# Machine-learning estimates for real and hypothetical materials (not simulated directly)

compound; theory; remark; φ_Bn [eV]
ScPd/N-terminated diamond(100) Schottky junction; ML-r2SCAN with HSE06 band edges; this method failed a lab check; 3.58
Hf3Si2/AlN(000-1) Schottky junction; ML-r2SCAN with HSE06 band edges; this method failed a lab check; 2.38
ErZn12/ZnO(000-1) Schottky junction; ML-r2SCAN with HSE06 band edges; "this method failed a lab check; 4f levels left out"; 0.07
ZrGe on GaP(001); ML-r2SCAN with HSE06 band edges; this method failed a lab check; 1.03